ML estimates for known or invented materials (not calculations).

ZnTl3ULiCl12 (space group No. 8) / ML-r2SCAN+U+rVV10 / effective mass of holes: 5 m_e
AcCsS2 (space group No. 166) / ML-r2SCAN+rVV10 / effective mass of holes: 1.6 m_e
MnGa2S4 (space group Pm) / ML-r2SCAN / effective mass of holes: 1.9 m_e
Fe5Sc3Yb2Te5O30 (space group No. 2) / ML-r2SCAN+U / effective mass of holes: 8 m_e
MoMg3N4 (space group No. 31) / ML-r2SCAN / effective mass of holes: 2.4 m_e
Li4AlOsO6 (space group C2) / ML-r2SCAN / effective mass of holes: 6 m_e
VTaO5 (space group No. 9) / ML-r2SCAN / effective mass of holes: 2.8 m_e
Ce6La4Sr3Ba3O24 (space group No. 189) / ML-r2SCAN / effective mass of holes: 3 m_e
V2Y4O11 (space group No. 2) / ML-r2SCAN / effective mass of holes: 6 m_e
NaSnClF2 (space group P21/m) / ML-r2SCAN / effective mass of holes: 1.8 m_e
Ta3Ra4LiO12 (space group No. 229) / ML-r2SCAN / effective mass of holes: 2.6 m_e
CrInCaO4 (space group No. 107) / ML-r2SCAN+U / effective mass of holes: 4 m_e
Si2H5N3S2 (space group No. 4) / ML-r2SCAN+rVV10 / effective mass of holes: 4 m_e
LaCuCdS3 (space group P21/m) / ML-r2SCAN / effective mass of holes: 1.3 m_e
Cu2GeO4 (space group No. 123) / ML-r2SCAN+U / effective mass of holes: 3 m_e
ScBTe3 (space group No. 33) / ML-r2SCAN / effective mass of holes: 0.8 m_e